ordered Ca0.5Ba0.5TiO3 (R3) by ML-HSE06 => predicted band gap 4.19 eV
LaPr2PuBr10 (P-1), (100) surface plane by ML-r2SCAN => surface energy 0.12 J/m2
I4/mmm Ca2ZnN2(001) on Fm-3m PbS(100) by ML-r2SCAN+rVV10 with HSE06 band edges => valence offset (film less substrate) 0.09 eV
crystalline Cr3Be gate electrode on amorphous ZrO2 by ML-r2SCAN (remark: a learned potential made the glass; this method failed a lab check) => effective work function 3.92 eV
Sr3BSb3 (Cmce) by ML-r2SCAN+rVV10 => hole mass 0.48 m_e
Zn2Ge2Sb3Ir7N3 (C2) by ML-r2SCAN+rVV10 => bulk modulus 187 GPa
amorphous Zr86Si9Ta5 oxide by ML-r2SCAN+rVV10 (remark: a learned potential made the glass) => formation energy -3.57 eV/atom
BiMn2GaO6 (R3) by ML-r2SCAN (remark: without LO-TO splitting) => highest zone-center phonon 581 cm-1
Mn2FeCoIr2Al2 (P-4m2) by ML-r2SCAN => formation energy -0.53 eV/atom
MnP-type RhGe, (011) surface plane by ML-r2SCAN => adsorption energy of H by r2SCAN -0.30 eV
Mo3Rh gate electrode on amorphous HfSiO4 by ML-r2SCAN (remark: a learned potential made the glass) => unrelaxed work of separation 1.60 J/m²
Mn5Rh6Si (Immm) by ML-r2SCAN => predicted band gap 0.00 eV
W(110) on B-ended VB2(0001) (aluminium diboride structure) by ML-r2SCAN+rVV10 (remark: this method failed a lab check) => work of separation 5.74 J/m²
C18H10Cl2Br2Tc4 (P21/c) by ML-r2SCAN+rVV10 => hole mass 10.2 m_e
C6H5CsF (P21) by ML-r2SCAN+rVV10 => electron effective mass 3.3 m_e
Ni3Ge on AlGaN2(10-10) by ML-r2SCAN with HSE06 band edges (remark: this method failed a lab check) => electron barrier 2.03 eV
amorphous Nb0.9In0.1O2.4 in contact with GaN by ML-r2SCAN with hybrid band edges (remark: a learned potential made the glass; this method failed a lab check) => electron barrier 0.70 eV
amorphous Ga57Zr22Sb21 oxide by ML-r2SCAN+rVV10 (remark: a learned potential made the glass) => formation energy -2.28 eV/atom
Gd2Ti2O7 (Fd-3m), migration of the O vacancy, ion charge: -2, path: the easiest by ML-HSE06 on a learned potential's paths => migration barrier 0.33 eV
interface between CuZn(110) and Y2O3(110) by ML-r2SCAN+rVV10 with HSE06 band edges => electron barrier 2.37 eV
AgIn2AsSe2 (I-4m2), Se_As by ML-r2SCAN+rVV10 with HSE06 band edges (remark: further charges may be stable) => transition level above valence band (+1/0) 0.53 eV
C16H15N3S2 (P-1) by ML-r2SCAN+rVV10 => hole mass 8.3 m_e
BaO(100)/RbDyO2(0001) by ML-r2SCAN+rVV10 with HSE06 band edges (remark: 4f levels left out) => valence offset (film less substrate) -1.89 eV
Ga16Te3S21 (R3) by ML-r2SCAN => mean linear thermal expansion at 300 K 8.6 ppm/K